Every entry in this file is a machine-learned estimate of what the listed functional would return, not a calculated or measured result. Some random noise has been added.

For zinc-blende AlAs with the Re-on-Al substitution sitting right next to Cr on the Al sublattice, the pair dissociation energy (energy needed to split the neutral pair into isolated neutral defects) expected from ML-HSE06 is 0.6 eV.
ML-HSE06 | the nearest-neighbour pair of Mn at an interstitial site and Te on a host lattice site in Ge (Fd-3m) | binding energy (drop in energy from two distant neutral defects to one neutral pair) | 0.8 eV
Question: For a complex of one vacancy and one P on adjoining lattice sites in Ge (Fd-3m) with an interstitial Ta atom attached (remark: all defects neutral), what is the interstitial trapping energy in ML-HSE06? Answer: 3.7 eV.
Applied to the nearest-neighbour pair of the B_W substitutional defect and the P_W substitutional defect in monolayer WSe2, ML-HSE06 gives the pair binding energy (energy of the isolated neutral defects minus that of the neutral pair) as 1.7 eV.
The stepwise interstitial binding energy obtained with ML-HSE06 for a single Zn interstitial held at a single BiV defect in germanium (remark: all defects neutral) is 4.2 eV.
